Co3Ge (space group P63/mmc)
functional: ML-r2SCAN meta-GGA
second-order elastic constant C12: 151 GPa

AuY6C3 (space group P21/m)
functional: ML-r2SCAN meta-GGA
second-order elastic constant C12: 47 GPa

V8O9 (space group P-1)
functional: ML-r²SCAN+U
second-order elastic constant C12: 105 GPa

vanadium(IV) fluoride (space group I41/amd)
functional: ML-r²SCAN+rVV10
second-order elastic constant C12: 19 GPa

Ba6Ca2Ge5Bi15 (space group P-1)
functional: ML-r2SCAN meta-GGA
second-order elastic constant C12: 26 GPa

MgCa2As2 (space group Ia-3)
functional: ML-r2SCAN meta-GGA
second-order elastic constant C12: 32 GPa

GaNi3Zr2 (space group P63/mmc)
functional: ML-r2SCAN meta-GGA
second-order elastic constant C12: 104 GPa

Ni2VO4 (space group Imma)
functional: ML-r²SCAN+U
second-order elastic constant C12: 123 GPa